Rough figures, taken from calculations and perturbed at random.

We report the approximate r2SCAN (VASP, relaxed, spin orbit: False) shift of the electron barrier for the Si0.5Ge0.5/amorphous Ni0.50(Si,Ge)0.50 interface (sample 3) with In in place of Si at site 2 of layer 4 (neighboring atoms: 2 Ge and 2 Si) as 0.35 eV.
Applied to In substituting for Si in plane 5 (site 1, 4 Si neighbors) at the a-Ti0.50Si0.50/Si interface, sample 10, approximate HSE06 + SOC gives the shift of the electron barrier as about 1.00 eV.
Based on approximate r2SCAN (VASP, relaxed), the shift of the electron barrier for sample 8 of the junction between amorphous Ti0.50Si0.50 and the underlying Si with one Al atom in an interstice of the film (site 2, coordination shell of 2 Ti and 8 Si) is estimated at -0.36 eV.
For Se for Ge in plane 3 (site 7, with 2 Ge and 2 Si as neighbours) at a contact of amorphous Ti0.50(Si,Ge)0.50 on Si0.5Ge0.5, wide sample 7, approximate r2SCAN (VASP, relaxed) gives the shift of the electron barrier as about -0.5 eV.
For the shift of the electron barrier for Ga substituting for Si in plane 3 (site 3, 4 Si neighbors) at the a-Ni0.50Si0.50/Si interface, sample 4, the approximate r2SCAN (VASP, unrelaxed) value is 0.35 eV.
Next is sample 1 of the contact of amorphous Ti0.33(Si,Ge)0.67 on Si0.5Ge0.5 with Ge replaced by C at plane 2, site 3 (1 Ge and 3 Si neighbours), where approximate HSE06 + SOC puts the shift of the electron barrier at about 0.04 eV.
We consider Ga for Si in the film (site 7, with 7 Ti and 1 Si as neighbours) at a contact of amorphous Ti0.50Si0.50 on Si, sample 15, for which the approximate r2SCAN (Ansatz, on VASP's structure) shift of the electron barrier is -0.17 eV.
Evaluating the shift of the electron barrier for P_Si at the a-Ti0.50(Si,Ge)0.50/Si0.5Ge0.5 contact (sample 6, plane 1, site 3, nearest neighbours: 4 Ti, 2 Si) with approximate r2SCAN (VASP, unrelaxed, cells: 2, k points: 2) gives 0.0 eV.
System: a-Ti0.62(Si,Ge)0.38/Si0.5Ge0.5 contact sample no. 1 with P_Ge at film site no. 1 (3 Ti + 2 Si coordination); functional: approximate HSE06 + SOC; shift of the electron barrier: -0.1 eV.
The approximate r2SCAN (VASP, relaxed, k points: 4) result for the shift of the electron barrier of the Si0.5Ge0.5/amorphous Ti0.50(Si,Ge)0.50 interface (sample 9) with As in place of Si at site 2 of layer 4 (neighboring atoms: 1 Ge and 3 Si) is about -0.58 eV.
Approximate r2SCAN (Ansatz, on VASP's structure, k points: 4, spin orbit: False) shift of the electron barrier for the Si0.5Ge0.5/amorphous Ti0.50(Si,Ge)0.50 interface (sample 13) with Sn in place of Si at site 1 of layer 4 (neighboring atoms: 2 Ge and 2 Si): -0.06 eV.
